Rb3Sc3PoSe5 (Cm) by ML-r2SCAN+rVV10 => heat of formation -1.70 eV per atom
Ta5Sb2P6W5 (C2, no. 5) by ML-r²SCAN => heat of formation -0.47 eV per atom
CsAsO3 (C2221, no. 20) by ML-r2SCAN0 => heat of formation -1.69 eV per atom
AgAuZn6 (P63mc, no. 186) by ML-r²SCAN => heat of formation -0.07 eV per atom